Predictions of a model fitted to DFT:

crystal & space group & functional & result \\
\hline
LaHS & P6$_3$/mmc & ML-r²SCAN & electron effective mass in the ab plane 0.46 m_e \\
SnY$_2$CaO$_6$ & R3 & ML-r²SCAN+U & predicted bandgap volume deformation potential α$_V$ -5.89 eV \\
WV$_2$SnBaO$_{11}$ & Cc & ML-r²SCAN & predicted direct band gap 3.26 eV \\
Co$_3$GaNb$_3$Mn$_3$Te$_2$ & F222 & ML-r²SCAN & interband imaginary permittivity ε″ at 0.75 eV 27.5 \\